## C2/m Al2O3(100) on Pm-3m SrTiO3(110), fit 2
ML-r2SCAN+rVV10 with HSE06 band edges results
VBO (Al2O3 − SrTiO3): 0.40 eV

## LiAlSi(100)/Mg3NF3(100)
ML-r2SCAN+rVV10 with HSE06 band edges results
VBO (LiAlSi − Mg3NF3): 3.52 eV

## Pmc21 ScAlN2(010) [wurtzite (10-10)] on P-1 CaGe2O5(100)
ML-r2SCAN+rVV10 with HSE06 band edges results
VBO (ScAlN2 − CaGe2O5): 2.27 eV

## MgGeO3(110)/BaCu2Se2(100)
ML-r2SCAN+rVV10 with HSE06 band edges results
VBO (MgGeO3 − BaCu2Se2): -3.47 eV